Formula  Space group  System  Functional  Result
cubic La₂Hf₂O₇(110)/orthorhombic Sr₃Sn₂O₇(100) heterostructure, coincidence cell 2  -  -  ML-r2SCAN+rVV10 with HSE06 band edges  valence offset (film less substrate) -0.38 eV
CaY₇Ag₂GeSi₆As₃  R3m, #160  Yᵢ diffusion, path: the easiest  ML-r2SCAN on a learned potential's paths  migration barrier 1.43 eV
Nd₂CuGeO₆  P2₁/c, #14  (11-1) face  ML-r2SCAN  surface energy 1.21 J/m2
Al₂AgSn₂BiPd₂  Fm-3m, #225  -  ML-r2SCAN+rVV10  bulk modulus 94 GPa